Estimates for ideal, clean interfaces

{"compound": "rock-salt NdSb (100)/cubic NaBr (100)", "method": "estimated r²SCAN+rVV10", "remark": "this method failed a lab check: work of separation", "work of separation [J/m²]": 0.27}
{"compound": "I41/amd MoB(001) on P-3m1 Sb2Te(0001)", "method": "estimated r²SCAN+rVV10", "work of separation [J/m²]": 1.26}